These calculated values have been blurred a little, so none is exact

HfZrO4 in Pc, La on Hf's site next to Sc on Hf's site, an ordered alloy | approximate HSE (remark: the host may rearrange around La_Hf–Sc_Hf(0)) | binding energy of the complex for (La_Hf–Sc_Hf)^{×} from La_Hf^{×} + Sc_Hf^{×} (isolated defects minus complex) 1.06 eV
alpha-aluminum(III) oxide, complex of a calcium substitutional on aluminum and a gallium substitutional on aluminum | approximate HSE (remark: some electrons of Ca_Al–Ga_Al(-3) may be the host's own; some electrons of Ga_Al(-2) may be the host's own) | binding energy of the complex for (Ca_Al–Ga_Al)′′′ from Ca_Al′ + Ga_Al′′ (isolated defects minus complex) -0.18 eV
monoclinic hafnium(IV) oxide, complex of a carbon substitutional on oxygen and a lanthanum substitutional on hafnium | approximate HSE | binding energy of the complex for (C_O–La_Hf)′′ from C_O′ + La_Hf′ (isolated defects minus complex) -0.22 eV
diamond cubic Si in Fd-3m, C on Si's site next to interstitial Ni | approximate HSE | binding energy of the complex for E_F at the CBM (isolated defects minus complex) 0.53 eV
tetragonal strontium titanium trioxide in I4/mcm, #140, complex of a fluorine substitutional on oxygen and interstitial hydrogen | approximate HSE (remark: sensitive to the host's soft mode; the perfect host can distort, which the reference lacks) | binding energy of the complex for E_F at the CBM (isolated defects minus complex) -0.09 eV
2H-aluminium nitride, complex of a calcium substitutional on aluminum and the aluminum vacancy | approximate HSE (remark: the host may rearrange around Ca_Al–v_Al(-1); Ca_Al–v_Al can rearrange into a lower defect; v_Al can rearrange into a lower defect) | binding energy of the complex for (Ca_Al–V_Al)′ from Ca_Al′ + V_Al^{×} (isolated defects minus complex) 0.18 eV
cubic Sc2O3 in Ia-3, Al on Sc's site next to Zr on Sc's site | approximate HSE | binding energy of the complex for E_F at the CBM (isolated defects minus complex) -0.05 eV
wurtzite ZnO in P63mc, Li on Zn's site next to S on O's site | approximate HSE (remark: Li_Zn–S_O(+5) can rearrange into a lower defect; Li_Zn–S_O(+5) may not be converged; a level of Li_Zn(0) may be missing; Li_Zn probably holds its hole too weakly here; the host may rearrange around S_O(+2)) | binding energy of the complex for (Li_Zn–S_O)^{•••••} from Li_Zn^{×} + S_O^{••} + 3 h⁺ (isolated defects minus complex) 3.36 eV
4H-carborundum, complex of an arsenic substitutional on silicon and a beryllium substitutional on silicon | approximate HSE | binding energy of the complex for E_F at the CBM (isolated defects minus complex) 0.92 eV
wurtzite GaN in P63mc, C on N's site next to Si on Ga's site | approximate HSE | binding energy of the complex for neutral pair from neutral constituents (isolated defects minus complex) 3.22 eV
bixbyite diindium trioxide, complex of a hafnium substitutional on indium and the oxygen vacancy | approximate HSE | binding energy of the complex for E_F at the CBM (isolated defects minus complex) -0.64 eV
zinc-blende GaAs in F-43m, O on As's site next to Zn on Ga's site | approximate HSE | binding energy of the complex for (O_As–Zn_Ga)^{×} from O_As^{•} + Zn_Ga′ (isolated defects minus complex) 0.71 eV
hafnium(IV) silicate in I4_1/amd, #141, complex of antisite silicon on the hafnium sublattice and the oxygen vacancy | approximate HSE | binding energy of the complex for (Si_Hf–V_O)′ from Si_Hf′ + V_O^{×} (isolated defects minus complex) 1.57 eV
β-Ga2O3 in C2/m, Fe on Ga's site next to Li on Ga's site | approximate HSE | binding energy of the complex for neutral pair from neutral constituents (isolated defects minus complex) 0.05 eV
monoclinic zirconium(IV) oxide, complex of a gallium substitutional on zirconium and a niobium substitutional on zirconium | approximate HSE | binding energy of the complex for neutral pair from neutral constituents (isolated defects minus complex) 3.24 eV
cubic gallium(III) antimonide, complex of a silicon substitutional on antimony and the antimony vacancy | approximate HSE (remark: Si_Sb–v_Sb can rearrange into a lower defect; v_Sb can rearrange into a lower defect) | binding energy of the complex for (Si_Sb–V_Sb)^{×} from Si_Sb′ + V_Sb^{•} (isolated defects minus complex) 0.3 eV
sinoite (disilicon dinitride oxide), complex of a fluorine substitutional on oxygen and a fluorine substitutional on oxygen | approximate HSE | binding energy of the complex for (F_O–F_O)^{×} from F_O′ + F_O^{•} (isolated defects minus complex) 0.3 eV
α-quartz SiO2 in P3221, F on O's site next to a vacancy of Si | approximate HSE | binding energy of the complex for (F_O–V_Si)^{×} from F_O^{•} + V_Si′ (isolated defects minus complex) 4.85 eV
diamond-cubic germanium in Fd-3m, #227, complex of tin at a substitutional site and tin at a substitutional site | approximate HSE | binding energy of the complex for neutral pair from neutral constituents (isolated defects minus complex) 0.1 eV